# Estimates from a network trained on simulations for known or invented materials (not first-principles results)

Ba3Ag2Ge4 (C2/m, No. 12) by ML-DFT-r2SCAN => bulk elastic modulus 46.4 GPa
Sn(100) on TiSi2(001) (C49 structure) by ML-r2SCAN+rVV10 (remark: this method failed a lab check) => interfacial cleavage energy 1.51 J/m²
InSiP3 (Pnma, No. 62), antimony atom occupying a phosphorus lattice site (Sb_P), under the most favorable growth conditions for the defect by ML-r2SCAN with HSE06 band edges (remark: further charges may be stable) => E_form (E_F at midgap) 0.66 eV
CaUO4 (P-1, No. 2) by ML-DFT-r2SCAN => electronic dielectric permittivity ε_el (r2SCAN meta-GGA) 4.52
CaThO3 (R3c, No. 161), neutral vacant oxygen site (Va_O), μ_O at the O-rich limit by ML-DFT-r2SCAN => defect formation enthalpy ΔH_f 7.11 eV
Pt(111) bonded to Ta3N5(110) (pseudobrookite type) by ML-r2SCAN+rVV10 with HSE06 band edges => φ_Bn 0.85 eV
Nb2MoTe4 (P61), (10-11) surface by ML-DFT-r2SCAN => E_surf 0.49 J/m²
Zn2Sn2As3P (Cc, No. 9) by ML-r2SCAN+rVV10 => bulk elastic modulus 68 GPa
interface of InAsP (P content 62.5%) with In0.1875Ga0.8125As0.0625P0.125Sb0.8125 grown on GaSb(110) by ML-HSE06 + SOC (remark: this method failed a lab check) => valence band step from In0.1875Ga0.8125As0.0625P0.125Sb0.8125 to InAs0.375P0.625 -0.67 eV
Te dissolved in Ru at 600 K by ML-DFT-r2SCAN => intergranular segregation free energy -1.02 eV
glassy S75Sb25 by an ML model of a learned potential => ρ 3.38 g cm⁻³
KCa4O5(110) slab (I4/m, No. 87) by ML-r2SCAN+rVV10 => E_surf 0.79 J/m²
Pd dissolved in Al at 400 K by ML-DFT-r2SCAN => intergranular segregation free energy -0.40 eV
AgOs on amorphous SiO2 by ML-DFT-r2SCAN (remark: a learned potential made the glass) => ideal work of separation with unrelaxed surfaces 0.25 J/m²
film of trigonal CaCd2Sb2(10-11) on tetragonal TmOI(001), fit 2 by ML-r2SCAN+rVV10 (remark: this method failed a lab check) => work of separation (WoS) 0.24 J/m²
I4/mcm CuAl2(211) on R3m MoS2(0001) by ML-r2SCAN+rVV10 with HSE06 band edges (remark: this method failed a lab check) => φ_Bn 0.48 eV